Estimated by a model fitted to DFT

[surrogate HSE06] Si, vacancy-nitrogen pair (V(Si)–N(i)): binding energy of the complex (neutral pair from neutral constituents, energy cost of separating the pair) = 2.83 eV
[estimated HSE06] monoclinic HfO2 (No. 14), vacancy-manganese pair (V(Hf)–Mn(i)): binding energy of the complex (V(Hf)^0 + Mn(i)^+3 → (V(Hf)–Mn(i))^+3, energy cost of separating the pair) = 4.37 eV